A fitted model's guesses for possibly hypothetical materials (not first-principles results).

Calculations on amorphous Al69Mo19La12 oxide with ML-DFT (r2SCAN) (remark: a learned potential made the glass) yield a dielectric constant κ (static) of 12.2.

Calculations on a-Ta<sub>2</sub>O<sub>5</sub>–HfO<sub>2</sub>–GeO<sub>2</sub> (55 mol% Ta<sub>2</sub>O<sub>5</sub>, 34.1 mol% HfO<sub>2</sub>, 10.9 mol% GeO<sub>2</sub>) with ML-DFT (r2SCAN) (remark: a learned potential made the glass) yield a dielectric constant κ (static) of 17.2.

With ML-DFT (r2SCAN), we obtain for amorphous Ge45As15Se40 (remark: a learned potential made the glass) a dielectric constant κ (static) of 18.8.

Calculations on a-Hf<sub>0.89</sub>Na<sub>0.11</sub>O<sub>0.9</sub>N<sub>0.62</sub> with ML-DFT (r2SCAN) (remark: a learned potential made the glass) yield a dielectric constant κ (static) of 22.2.

Calculations on a-AlO<sub>0.64</sub>N<sub>0.57</sub> with ML-DFT (r2SCAN) (remark: a learned potential made the glass) yield a dielectric constant κ (static) of 9.4.

Calculations on amorphous Si52Mg31Ca17 oxide with ML-DFT (r2SCAN) (remark: a learned potential made the glass) yield a dielectric constant κ (static) of 7.37.

With ML-DFT (r2SCAN), we obtain for a-Sr<sub>47</sub>N<sub>53</sub> (at.%, 2.994 g/cc) (remark: a learned potential made the glass) a dielectric constant κ (static) of 15.6.

Calculations on a-Ta<sub>2</sub>O<sub>5</sub>–TiO<sub>2</sub>–PbO (37.9 mol% Ta<sub>2</sub>O<sub>5</sub>, 44.1 mol% TiO<sub>2</sub>, 17.9 mol% PbO) with ML-DFT (r2SCAN) (remark: a learned potential made the glass) yield a dielectric constant κ (static) of 22.8.

Calculations on amorphous Bi85Zn8Co4K3 oxide with ML-DFT (r2SCAN) (remark: a learned potential made the glass) yield a dielectric constant κ (static) of 23.7.

Calculations on amorphous Si48Al48B4 oxide with ML-DFT (r2SCAN) (remark: a learned potential made the glass) yield a dielectric constant κ (static) of 5.51.

Calculations on a-Al<sub>2</sub>O<sub>3</sub>–ZnO–In<sub>2</sub>O<sub>3</sub> (35.6 mol% Al<sub>2</sub>O<sub>3</sub>, 48.5 mol% ZnO, 15.9 mol% In<sub>2</sub>O<sub>3</sub>) with ML-DFT (r2SCAN) (remark: a learned potential made the glass) yield a dielectric constant κ (static) of 11.1.

With ML-DFT (r2SCAN), we obtain for a-Al<sub>2</sub>O<sub>3</sub>–Nb<sub>2</sub>O<sub>5</sub>–SiO<sub>2</sub> (40.7 mol% Al<sub>2</sub>O<sub>3</sub>, 28.8 mol% Nb<sub>2</sub>O<sub>5</sub>, 30.5 mol% SiO<sub>2</sub>) (remark: a learned potential made the glass) a dielectric constant κ (static) of 10.5.

With ML-DFT (r2SCAN), we obtain for amorphous Mg57Zr43 oxide (remark: a learned potential made the glass) a dielectric constant κ (static) of 17.1.

Calculations on a-Y<sub>2</sub>O<sub>3</sub>–ZrO<sub>2</sub>–HfO<sub>2</sub> (31.6 mol% Y<sub>2</sub>O<sub>3</sub>, 48.7 mol% ZrO<sub>2</sub>, 19.7 mol% HfO<sub>2</sub>) with ML-DFT (r2SCAN) (remark: a learned potential made the glass) yield a dielectric constant κ (static) of 20.9.

With ML-DFT (r2SCAN), we obtain for a-As<sub>34</sub>Se<sub>66</sub> (at.%) (remark: a learned potential made the glass) a dielectric constant κ (static) of 10.7.

With ML-DFT (r2SCAN), we obtain for a-SiO<sub>2</sub>–B<sub>2</sub>O<sub>3</sub>–P<sub>2</sub>O<sub>5</sub>–Y<sub>2</sub>O<sub>3</sub> (82.4 mol% SiO<sub>2</sub>, 7.6 mol% B<sub>2</sub>O<sub>3</sub>, 7.1 mol% P<sub>2</sub>O<sub>5</sub>, 2.9 mol% Y<sub>2</sub>O<sub>3</sub>) (remark: a learned potential made the glass) a dielectric constant κ (static) of 4.27.